Estimates, from a fitted model

For each compound: ML-estimated Debye temperature [kelvins]; ML-estimated formation enthalpy per atom [eV/atom]
Ba3Sr3Ti2Si2Ge3: 228, -0.57
Sm(Sb3Ir)4: 247, -0.45
Na1.99Li0.01MnO3: 508, -1.95
Li0.3Ta0.9V0.1S2: 273, -1.28
K4Ir3Te9: 160, -0.55
BaRe2: 172, 0.25
BaO2Al9: 436, -0.84
KGa2P2H5O11: 467, -1.99
Mo4Ga20.8S0.2: 255, -0.14
SrCu2As1.3Sb0.7: 237, -0.57
SnOs3 (Fm-3m, #225): 291, 0.29
SmReAsO: 288, -1.79
YbGeS: 285, -1.45
DyCu0.05As0.95Se: 280, -1.55
NaNi2Ge: 294, -0.22
Gd7O3: 251, -1.95